# Predictions of a model fitted to DFT for materials that may not exist (not calculations)

With ML-DFT (r2SCAN), we obtain for Y₃Si₅SN₉ (Pbcm) (remark: without LO-TO splitting) a highest zone-center phonon frequency of 1109 cm-1.
Calculations on BaNb₂O₆ (Cm) with ML-DFT (r2SCAN) (remark: without LO-TO splitting) yield a highest zone-center phonon frequency of 879 cm-1.
Calculations on BiGa₂O₅ (Pc) with ML-r²SCAN+U+rVV10 (remark: without LO-TO splitting) yield a highest zone-center phonon frequency of 718 cm-1.
With ML-DFT (r2SCAN), we obtain for Ag₂HfS₃ (Cmce) (remark: without LO-TO splitting) a highest zone-center phonon frequency of 341 cm-1.